Machine-learning estimates for possibly hypothetical materials (not calculations):

Calculations on SrTlSCl (R3m) with ML-HSE yield an estimated band gap E_g of 3.45 eV.
With ML-HSE, we obtain for AgTl2ScBaS4 (Pnma) an estimated band gap E_g of 2.11 eV.
Calculations on O6H10Ag2N20 (P21/c) with ML-HSE yield an estimated band gap E_g of 3.72 eV.
Calculations on BaLa2ZnSe4S (I4/mcm) with ML-HSE yield an estimated band gap E_g of 1.96 eV.
Calculations on VBa3RbOF16 (P-1) with ML-DD-RSH-CAM with spin-orbit coupling yield an estimated band gap E_g of 6.11 eV.
With ML-DD-RSH-CAM with spin-orbit coupling, we obtain for tin tungsten oxide (Sn3WO6) (R3) an estimated band gap E_g of 2.68 eV.
Calculations on TaSe3S3 (P-1) with ML-HSE yield an estimated band gap E_g of 0.99 eV.
With ML-HSE, we obtain for NdTaCrB6 (Pbam) (remark: 4f levels left out) an estimated band gap E_g of 0.00 eV.
With ML-HSE, we obtain for intermetallic SrAgGaBi2 (I-4m2) an estimated band gap E_g of 0.00 eV.
With ML-DD-r2SCANH with spin-orbit coupling, we obtain for Ni2Zn5MnTeS7 (I-4) an estimated band gap E_g of 1.54 eV.
Calculations on intermetallic CaYAu2 (Amm2) with ML-HSE yield an estimated band gap E_g of 0.00 eV.
Calculations on rubidium thallium strontium chloride (RbTl3Sr2Cl9) (P-3m1) with ML-HSE yield an estimated band gap E_g of 0.00 eV.
Calculations on intermetallic LaAu (Im-3m) with ML-HSE yield an estimated band gap E_g of 0.00 eV.
With ML-DD-RSH-CAM with spin-orbit coupling, we obtain for silver mercury aluminum sulfide (AgHgAlS3) (I-42d) an estimated band gap E_g of 2.42 eV.
Calculations on intermetallic CaCuBi (P-6m2) with ML-HSE yield an estimated band gap E_g of 0.00 eV.
Calculations on In3AlP4 (Pmn21) with ML-HSE yield an estimated band gap E_g of 2.06 eV.